Output of a DFT surrogate for materials that may not exist:

ML-r2SCAN with spin–orbit coupling predicts that bromine(III) fluoride in Pnma has a hole-band spin splitting of 0.0 meV.
ML-r2SCAN with spin–orbit coupling predicts that titanium(IV) carbonate in P2$_{1}$/c has a hole-band spin splitting of 0.0 meV.
ML-r2SCAN with spin–orbit coupling gives HgLuLa$_{3}$S$_{7}$ in P6$_{3}$ a hole-band spin splitting of 16.3 meV.
ML-r2SCAN with spin–orbit coupling predicts that GaSr$_{3}$P$_{3}$ in Cmce has a hole-band spin splitting of 0.0 meV.
ML-r2SCAN with spin–orbit coupling predicts that CdCa$_{2}$AsP in Cmc2$_{1}$ has a hole-band spin splitting of 1.1 meV.
ML-r2SCAN with spin–orbit coupling gives VPbKO$_{4}$ in P2$_{1}$/m a hole-band spin splitting of 0.0 meV.
ML-r2SCAN with spin–orbit coupling gives CsGa$_{4}$O$_{4}$H$_{3}$F$_{8}$ in Cm a hole-band spin splitting of 0.1 meV.
ML-r2SCAN with spin–orbit coupling gives Si12H18Cl4O6W in P-1 a hole-band spin splitting of 0.0 meV.
ML-r2SCAN with spin–orbit coupling gives Ba3ZnCd2P6O21 in Cmce a hole-band spin splitting of 0.0 meV.
ML-r2SCAN with spin–orbit coupling gives Rb$_{2}$SeBr$_{6}$ in Fm-3m a hole-band spin splitting of 0.0 meV.
ML-r2SCAN with spin–orbit coupling predicts that AlLaP$_{2}$ in R3m has a hole-band spin splitting of 0.1 meV.
ML-r2SCAN with spin–orbit coupling predicts that Sr$_{2}$GeSe$_{4}$ in Pnma has a hole-band spin splitting of 0.0 meV.
ML-r2SCAN with spin–orbit coupling gives GaLuGeO in P6$_{3}$mc a hole-band spin splitting of 0.0 meV.
ML-r2SCAN with spin–orbit coupling predicts that CuTa$_{2}$P$_{6}$O$_{21}$ in P2$_{1}$/c has a hole-band spin splitting of 0.0 meV.
ML-r2SCAN with spin–orbit coupling predicts that AgGeBr$_{2}$ in R3m has a hole-band spin splitting of 20.0 meV.
ML-r2SCAN with spin–orbit coupling gives ZnKRbGe in P2$_{1}$/m a hole-band spin splitting of 0.0 meV.
ML-r2SCAN with spin–orbit coupling predicts that K3Li3Ta2O8 in C2/c has a hole-band spin splitting of 0.0 meV.
ML-r2SCAN with spin–orbit coupling predicts that AgLiNa$_{2}$S$_{2}$ in Ibam has a hole-band spin splitting of 0.0 meV.
ML-r2SCAN with spin–orbit coupling predicts that Al$_{9}$BiSbRuO$_{21}$ in P2$_{1}$ has a hole-band spin splitting of 0.5 meV.
ML-r2SCAN with spin–orbit coupling predicts that C$_{12}$H$_{38}$In$_{4}$S$_{2}$O$_{6}$ in P-1 has a hole-band spin splitting of 0.0 meV.
ML-r2SCAN with spin–orbit coupling predicts that C$_{4}$F$_{8}$N$_{2}$O$_{2}$W in P-1 has a hole-band spin splitting of 0.0 meV.
ML-r2SCAN with spin–orbit coupling gives ZnCaBaP$_{2}$ in Cmc2$_{1}$ a hole-band spin splitting of 7.1 meV.
ML-r2SCAN with spin–orbit coupling predicts that elpasolite InLiK$_{2}$F$_{6}$ has a hole-band spin splitting of 0.0 meV.
ML-r2SCAN with spin–orbit coupling gives MgCsPS$_{4}$ in P1 a hole-band spin splitting of 0.6 meV.